Estimates for ideal, clean interfaces

At the ML-estimated r2SCAN+rVV10 level, orthorhombic Pd2B (101) on orthorhombic IrGe (001) shows a work of separation (WoS) of 2.85 J/m².
According to ML-estimated r2SCAN+rVV10, the thortveitite-type Y2Si2O7 (110)–Sc (0001) interface (remark: this method failed a lab check: a work of adhesion's change between two substrates) has an interfacial cleavage energy of 1.66 J/m².
According to ML-estimated r2SCAN+rVV10, cubic ScAl3 (110) on orthorhombic CaZrO3 (100) (remark: this method failed a lab check: work of separation) has a work of separation (WoS) of 2.06 J/m².
According to ML-estimated r2SCAN+rVV10, trigonal ZrTe2 (0001) on tetragonal Nb3B2 (100) has a work of separation (WoS) of 1.74 J/m².
At the ML-estimated r2SCAN+rVV10 level, Im-3m Cr(110) on P42/mnm SnO2(101) (remark: this method failed a lab check: work of separation) shows a work of separation (WoS) of 4.2 J/m².
According to ML-estimated r2SCAN+rVV10, tetragonal SrO2 (001) on cubic CaS (100) has a work of separation (WoS) of 0.45 J/m².
At the ML-estimated r2SCAN+rVV10 level, tetragonal MgAs4 (101) on cubic AlAs (110) shows a work of separation (WoS) of 0.97 J/m².
According to ML-estimated r2SCAN+rVV10, the YB-terminated aluminium diboride-type YB2 (11−21)–Pt3Sn (111) interface (remark: this method has passed no lab check, and failed one on pairs that react) has an interfacial cleavage energy of 3.27 J/m².
At the ML-estimated r2SCAN+rVV10 level, I4/mmm BaO2(001) on Cmcm InPO4(011) shows a work of separation (WoS) of 0.63 J/m².
At the ML-estimated r2SCAN+rVV10 level, trigonal ZrTe2 (0001) on orthorhombic PtSi (100) shows a work of separation (WoS) of 0.69 J/m².
According to ML-estimated r2SCAN+rVV10, the lithium metasilicate-type Li2SiO3 (100)–Pd (111) interface (remark: this method failed a lab check: a work of adhesion's change between two substrates) has an interfacial cleavage energy of 0.65 J/m².
According to ML-estimated r2SCAN+rVV10, orthorhombic ScSi (010) on cubic Pd (111) has a work of separation (WoS) of 3.9 J/m².
At the ML-estimated r2SCAN+rVV10 level, rhombohedral LaAlO3 (01-12) on tetragonal TmOI (001) shows a work of separation (WoS) of 0.42 J/m².
According to ML-estimated r2SCAN+rVV10, trigonal HfTe2 (0001) on orthorhombic PdSi (111) has a work of separation (WoS) of 0.85 J/m².
At the ML-estimated r2SCAN+rVV10 level, P4/mmm TiAl(001) on Pm-3m YbIn(111) shows a work of separation (WoS) of 2.88 J/m².
According to ML-estimated r2SCAN+rVV10, cubic ScRh3 (100) on cubic Cs (110) has a work of separation (WoS) of 1.25 J/m².
According to ML-estimated r2SCAN+rVV10, trigonal Li2CeP2 (10-11) on hexagonal SrCuAs (11-20) has a work of separation (WoS) of 1.3 J/m².
At the ML-estimated r2SCAN+rVV10 level, Pm-3m YPt3(110) on C2/m CuAl(001) shows a work of separation (WoS) of 4.7 J/m².
At the ML-estimated r2SCAN+rVV10 level, cubic ScB12 (100) on tetragonal HfSiS (001) shows a work of separation (WoS) of 1.23 J/m².
According to ML-estimated r2SCAN+rVV10, cubic PaIr3 (110) on tetragonal TaNi2 (110) has a work of separation (WoS) of 5.39 J/m².
At the ML-estimated r2SCAN+rVV10 level, Pnma CoB(110) on R-3c AlF3(11-20) (remark: this method failed a lab check: work of separation) shows a work of separation (WoS) of 0.65 J/m².
At the ML-estimated r2SCAN+rVV10 level, hexagonal NiAs (10-10) on tetragonal TaAs (001) shows a work of separation (WoS) of 3.1 J/m².
At the ML-estimated r2SCAN+rVV10 level, tetragonal PbTiO3 (100) on rhombohedral InGaZnO4 (11-20) shows a work of separation (WoS) of 1.88 J/m².
At the ML-estimated r2SCAN+rVV10 level, cubic BaTe (100) on cubic FeSi (100) shows a work of separation (WoS) of 1.04 J/m².
According to ML-estimated r2SCAN+rVV10, tetragonal ZnSnP2 (101) on orthorhombic RuAs2 (001) has a work of separation (WoS) of 1.66 J/m².
At the ML-estimated r2SCAN+rVV10 level, cubic Ti3AlN (110) on tetragonal Pb2ZrTiO6 (100) [perovskite (110)] (remark: this method failed a lab check: work of separation) shows a work of separation (WoS) of 3.26 J/m².
According to ML-estimated r2SCAN+rVV10, cubic PtIn2 (111) on cubic CoSi2 (111) has a work of separation (WoS) of 1.76 J/m².
At the ML-estimated r2SCAN+rVV10 level, Pm-3m VIr3(110) on P-3m1 MgCl2(0001) (remark: this method failed a lab check: work of separation) shows a work of separation (WoS) of 0.39 J/m².
At the ML-estimated r2SCAN+rVV10 level, tetragonal Zr3GeO8 (101) on orthorhombic BiNbO4 (100) shows a work of separation (WoS) of 1.8 J/m².
At the ML-estimated r2SCAN+rVV10 level, hexagonal ZrB2 (11-20) on tetragonal NbIr (100) shows a work of separation (WoS) of 4.91 J/m².
At the ML-estimated r2SCAN+rVV10 level, P-421c Pd4S(110) on I-42m Cu2WS4(001) (remark: this method failed a lab check: work of separation) shows a work of separation (WoS) of 1.41 J/m².
At the ML-estimated r2SCAN+rVV10 level, P63/m Ti3Se4(11-20) on Pnma Co2Si(101) shows a work of separation (WoS) of 2.23 J/m².